Machine-learning estimates for known or invented materials (not simulated directly)

orthorhombic WCoAu (Cmcm) was studied in ML-DFT-r2SCAN, where its absorption of a small sphere in water (700 to 1350 nm) equals 3.52 μm²/μm³.

cubic ScSePtBi (F-43m) was studied in ML-DFT-r2SCAN, where its absorption of a small sphere in water (700 to 1350 nm) equals 6.38 μm²/μm³.

Zn2PtSc8 (Immm) was studied in ML-DFT-r2SCAN, where its absorption of a small sphere in water (700 to 1350 nm) equals 5.47 μm²/μm³.

Within ML-r2SCAN+U, tetragonal Ca4CrTa3O12 (P4/mmm) is found to have an absorption of a small sphere in water (700 to 1350 nm) of 19.8 μm²/μm³.

orthorhombic Ra3SrNi3H15 (Cmmm) was studied in ML-DFT-r2SCAN, where its absorption of a small sphere in water (700 to 1350 nm) equals 19.3 μm²/μm³.

Within ML-r2SCAN+rVV10, rhombohedral Zr5Te6O4 (R-3) is found to have an absorption of a small sphere in water (700 to 1350 nm) of 3.21 μm²/μm³.

Within ML-DFT-r2SCAN, tetragonal Ag11PdSeF14 (P4/nmm) is found to have an absorption of a small sphere in water (700 to 1350 nm) of 4.39 μm²/μm³.

Within ML-r2SCAN+rVV10, Pb6As5 (C2/m) is found to have an absorption of a small sphere in water (700 to 1350 nm) of 3.74 μm²/μm³.

trigonal Rh4AlB3 (P31m) was studied in ML-DFT-r2SCAN, where its absorption of a small sphere in water (700 to 1350 nm) equals 6.57 μm²/μm³.

ScTe2Se (P21/m) was studied in ML-r2SCAN+rVV10, where its absorption of a small sphere in water (700 to 1350 nm) equals 3.45 μm²/μm³.

tetragonal Mg3Sc5Mn3Ag3Pt (P4mm) was studied in ML-DFT-r2SCAN, where its absorption of a small sphere in water (700 to 1350 nm) equals 5.87 μm²/μm³.

tetragonal Sc10Ti2Os3Ru9 (P4/m) was studied in ML-DFT-r2SCAN, where its absorption of a small sphere in water (700 to 1350 nm) equals 7.66 μm²/μm³.

orthorhombic Nb11Ta (Immm) was studied in ML-DFT-r2SCAN, where its absorption of a small sphere in water (700 to 1350 nm) equals 4.38 μm²/μm³.

Within ML-DFT-r2SCAN, trigonal Pt9Cu2La (P3m1) is found to have an absorption of a small sphere in water (700 to 1350 nm) of 3.55 μm²/μm³.

monoclinic Sc4B3 (C2/c) was studied in ML-DFT-r2SCAN, where its absorption of a small sphere in water (700 to 1350 nm) equals 7.24 μm²/μm³.

Within ML-DFT-r2SCAN, orthorhombic Ta3Zn5 (Cmcm) is found to have an absorption of a small sphere in water (700 to 1350 nm) of 4.83 μm²/μm³.

Within ML-r2SCAN+rVV10, tetragonal AlHfC (P4/nmm) is found to have an absorption of a small sphere in water (700 to 1350 nm) of 8.17 μm²/μm³.

Within ML-DFT-r2SCAN, Fr6CaRu5 (Immm) is found to have an absorption of a small sphere in water (700 to 1350 nm) of 5.86 μm²/μm³.

Within ML-DFT-r2SCAN, Hf5Se4 (Fmmm) is found to have an absorption of a small sphere in water (700 to 1350 nm) of 6.04 μm²/μm³.

Within ML-DFT-r2SCAN, trigonal Sr3MnAl3Cu4Pt9 (P31m) is found to have an absorption of a small sphere in water (700 to 1350 nm) of 4.88 μm²/μm³.

tetragonal ErHfMg9Zn2Sn (I4/mmm) was studied in ML-DFT-r2SCAN, where its absorption of a small sphere in water (700 to 1350 nm) equals 3.77 μm²/μm³.

monoclinic Sn3SbAs (C2/m) was studied in ML-DFT-r2SCAN, where its absorption of a small sphere in water (700 to 1350 nm) equals 2.57 μm²/μm³.

Within ML-DFT-r2SCAN, tetragonal Mn3Zn15Ag4Au2 (P4/mmm) is found to have an absorption of a small sphere in water (700 to 1350 nm) of 3.37 μm²/μm³.

Within ML-DFT-r2SCAN, orthorhombic Y8Ga6CoIr (Cmmm) is found to have an absorption of a small sphere in water (700 to 1350 nm) of 4.48 μm²/μm³.